Surrogate-model predictions

ML-predicted r2SCAN+rVV10 gives P-3m1 ZrTe2(0001) on I4/mcm CoSn2(100) an ideal work of separation of 0.5 J m⁻².
ML-predicted r2SCAN+rVV10 gives a barium hydride (001) [Pnma]/BaCu<sub>2</sub>S<sub>2</sub> (101) [Pnma] junction an ideal work of separation of 1.04 J m⁻².
ML-predicted r2SCAN+rVV10 gives a Nb<sub>6</sub>C<sub>5</sub> (110) [C2/m]/cadmium sulfide (10-10) [P6<sub>3</sub>mc] junction (remark: this method failed a lab check: work of separation) an ideal work of separation of 1.83 J m⁻².
ML-predicted r2SCAN+rVV10 gives a TiIr<sub>3</sub> (110) [Pm-3m]/Nb<sub>2</sub>AlC (0001) [P6<sub>3</sub>/mmc] junction an ideal work of separation of 6.24 J m⁻².
ML-predicted r2SCAN+rVV10 predicts that an aluminum diboride (10-12) [P6/mmm]/gadolinium vanadate (110) [I4<sub>1</sub>/amd] junction (remark: this method failed a lab check: work of separation) has an ideal work of separation of 1.27 J m⁻².
ML-predicted r2SCAN+rVV10 gives C2/m BaBiO3(111) on Fddd Ag2SeO4(011) an ideal work of separation of 0.93 J m⁻².
ML-predicted r2SCAN+rVV10 gives a NbGa<sub>3</sub> (001) [I4/mmm]/scandium monosilicide (010) [Cmcm] junction an ideal work of separation of 2.31 J m⁻².
ML-predicted r2SCAN+rVV10 predicts that an YRh<sub>2</sub> (111) [Fd-3m]/iridium (111) [Fm-3m] junction has an ideal work of separation of 4.34 J m⁻².
ML-predicted r2SCAN+rVV10 gives a tungsten diboride (0001) [P6<sub>3</sub>/mmc]/HfMo<sub>2</sub> (110) [Fd-3m] junction an ideal work of separation of 5.09 J m⁻².
ML-predicted r2SCAN+rVV10 predicts that Pm-3m HfRu(110) on P63/mmc Hf(10-10) has an ideal work of separation of 3.9 J m⁻².
ML-predicted r2SCAN+rVV10 predicts that an indium (101) [I4/mmm]/ZrIr<sub>3</sub> (100) [Pm-3m] junction has an ideal work of separation of 3.74 J m⁻².
ML-predicted r2SCAN+rVV10 gives Ga(010) on HfO2(001) (tetragonal zirconia structure) (remark: this method failed a lab check: a work of adhesion's change between two substrates) an ideal work of separation of 0.9 J m⁻².